Machine-learning estimates, not calculations

According to surrogate r2SCAN+rVV10, Pnma NiSi(001) on P42/mnm RuIn3(001) (remark: this method failed a lab check: work of separation) has a work of separation of 2.4 J/m2. According to surrogate r2SCAN+rVV10, R-3m PdCoO2(0001) on I-4 Ti3Ge(101) has a work of separation of 5.5 J/m2.